Estimates for ideal, clean interfaces

surrogate r2SCAN+rVV10 run on IrP3 (100)/Cu3TaSe4 (100) junction finished: work per unit area to separate the interface into two free surfaces = 0.72 J/m^2
surrogate r2SCAN+rVV10 run on Nb4N5 (100)/Os (10-11) junction finished: work per unit area to separate the interface into two free surfaces = 3.31 J/m^2